Source of all values: a machine-learned model estimating the named method's output, not calculations or measurements. Some random noise has been added.

Question: For an interstitial Mo atom where Lu5Si3 meets Ge(001) (remark: an idealized interface), what is the segregation energy (energy change on moving the dopant from inside the semiconductor to its most stable interface site) in ML-r2SCAN? Answer: -3.4 eV.
At the ML-r2SCAN level, the interface segregation energy (lowest-energy interface site minus semiconductor bulk site) for substitutional Zn on the Si site at the plane of contact between ZrIr2 and Si(001) (remark: an idealized interface) is -1.4 eV.
For Sc at an interstitial site at the junction of Nb3Pt and Si(110) (remark: an idealized interface), the interfacial segregation energy (energy at the preferred interface site, taking the semiconductor interior as zero) expected from ML-r2SCAN is about -2.2 eV.
Property: segregation energy per atom (most stable interface position minus a position inside the semiconductor); system: the Os (hcp)/Si(111) heterointerface hosting a single Nb interstitial (remark: an idealized interface); ML-r2SCAN value: about -2.5 eV.
Result for a single Mo interstitial at an interface site in the Ni2Ga3/Si(001) stack (remark: an idealized interface), ML-r2SCAN level, interfacial segregation energy: about -2.37 eV.
The ML-r2SCAN interfacial segregation energy for Au at an interstitial site at an interface site in the HfN/Si(001) stack (remark: an idealized interface) is -1.5 eV.
Within the ML-r2SCAN approximation, the best-site segregation energy for an interface between Ca and Si(111) containing an extra Al atom between lattice sites (remark: an idealized interface) takes the value -2.9 eV.
The dopant segregation energy that ML-r2SCAN assigns to Sn on a host lattice site at the amorphous Sc0.9Hf0.1O1.55/Si(001) interface (remark: an idealized interface; a learned potential made the glass) is about -0.2 eV.
Within the ML-r2SCAN approximation, the minimum segregation energy (interface minus semiconductor interior, at the most favourable site) for the Zn interstitial at the buried interface of ErAs (rock salt)-covered SiGe(001) (remark: an idealized interface) takes the value about -3.7 eV.
Note on interstitial H sitting between the Ca5Ge3 film and the Si(001) surface (remark: an idealized interface): interfacial dopant segregation energy with ML-r2SCAN is about -1.3 eV.
The entry for substitutional Ga sitting between the Ta (bcc) film and the SiGe(110) surface (remark: an idealized interface) records the ML-r2SCAN interfacial dopant segregation energy as -0.9 eV.
